Machine-learning estimates, not calculations

| Formula | Theory | Ideal work of separation (W_sep) [J/m²] |
|---|---|---|
| cubic RuAl(100)/hexagonal Zr(10-11) | ML-predicted r2SCAN+rVV10 | 6.12 |
| cubic MgPd(110)/TaN(10-11) [P-62m] | ML-predicted r2SCAN+rVV10 | 2.36 |